ML-r2SCAN+rVV10 with HSE06 band edges predicts that the tetragonal NbP(001)/InSe(0001) (P$\bar{6}$m2) interface (remark: this method failed a lab check) has an electron Schottky barrier of 0.55 eV. ML-r2SCAN+rVV10 with HSE06 band edges gives P6/mmm YCu5(0001) on F-43m BAs(110) (remark: this method failed a lab check) an electron Schottky barrier of 1.35 eV. ML-r2SCAN+rVV10 with HSE06 band edges gives the hexagonal V$_{2}$AlC(0001)/zinc-blende ZnTe(110) interface (remark: this method failed a lab check) an electron Schottky barrier of 0.58 eV. ML-r2SCAN+rVV10 with HSE06 band edges gives the cubic TiC(100)/monoclinic Y$_{2}$GeO$_{5}$(20$\bar{1}$) interface (remark: this method failed a lab check) an electron Schottky barrier of 2.28 eV. ML-r2SCAN+rVV10 with HSE06 band edges gives the tetragonal NbAs(001)/β-TeO$_{3}$(01$\bar{1}$2) interface (remark: this method failed a lab check) an electron Schottky barrier of -0.18 eV. ML-r2SCAN+rVV10 with HSE06 band edges gives the rhombohedral Bi$_{3}$Se$_{4}$(0001)/tetragonal PtS(101) interface (remark: this method failed a lab check) an electron Schottky barrier of 0.84 eV. ML-r2SCAN+rVV10 with HSE06 band edges predicts that the fcc Pt(100)/orthorhombic LaAsTe(101) interface (remark: this method failed a lab check) has an electron Schottky barrier of 0.27 eV. ML-r2SCAN+rVV10 with HSE06 band edges gives the bcc Li(111)/zinc-blende AlSb(111)B interface, coincidence cell 3 (remark: this method failed a lab check) an electron Schottky barrier of 0.74 eV. ML-r2SCAN+rVV10 with HSE06 band edges predicts that the cubic TiIr$_{3}$(110)/zircon-type ZrSiO$_{4}$(110) interface (remark: this method failed a lab check) has an electron Schottky barrier of 2.03 eV. ML-r2SCAN+rVV10 with HSE06 band edges gives the hexagonal WN(0001)/SiO$_{2}$(001) (P4$_{3}$2$_{1}$2) interface (remark: this method failed a lab check) an electron Schottky barrier of 3.36 eV. ML-r2SCAN+rVV10 with HSE06 band edges gives the fcc Cu(111)/tetragonal SnF$_{4}$(001) interface (remark: this method failed a lab check) an electron Schottky barrier of 0.04 eV. ML-r2SCAN+rVV10 with HSE06 band edges gives the rhombohedral PdCoO$_{2}$(0001)/tetragonal SnO(001) interface (remark: this method failed a lab check) an electron Schottky barrier of -0.05 eV.